Surrogate-model predictions

Crystal, Symmetry, System, Functional, Migration barrier [eV]
4H-silicon carbide, #186, "migration of the Hf_Si–Va_Si pair, neutral charge state", ML-estimated HSE06, 5.77